Surrogate-model predictions for known or invented materials (not simulated directly).

NaZn2(BO3)I2 [No. 155], O-on-I antisite defect (O_I) by ML-HSE06 (remark: further charges may be stable) => (0/-) acceptor level above the valence band 1.90 eV
BaIn2O4 [P21/c], Mg on In's site by ML-r2SCAN with HSE06 band edges (remark: further charges may be stable) => (0/-) acceptor level above the valence band 0.83 eV
Hf2RhIrAs2 [Pm], S on As's site by ML-HSE06 (remark: further charges may be stable) => (0/-) acceptor level above the valence band 0.75 eV
BaBi2O4 [No. 12], Sn-for-Bi substitution (Sn_Bi) by ML-r2SCAN+rVV10 with HSE06 band edges (remark: further charges may be stable) => (0/-) acceptor level above the valence band 2.03 eV
Na2Np2O7 [No. 14], C-for-O substitution (C_O) by ML-r2SCAN with HSE06 band edges (remark: further charges may be stable) => (0/-) acceptor level above the valence band 2.41 eV
Ca2GeO4 [No. 139], B-for-Ge substitution (B_Ge) by ML-HSE06 (remark: further charges may be stable) => (0/-) acceptor level above the valence band 0.98 eV
Cd2BN2F [No. 62], Sn-for-B substitution (Sn_B) by ML-r2SCAN with HSE06 band edges (remark: further charges may be stable) => (0/-) acceptor level above the valence band 1.65 eV
KBi2CuS4 [No. 36], P-for-S substitution (P_S) by ML-r2SCAN with HSE06 band edges (remark: further charges may be stable) => (0/-) acceptor level above the valence band 0.26 eV